CaCuPaGa2 (I-4m2) / ML-r2SCAN / bulk modulus B: 69 GPa
ThNb3AsPd3Se (P2/m) / ML-r2SCAN / bulk modulus B: 146 GPa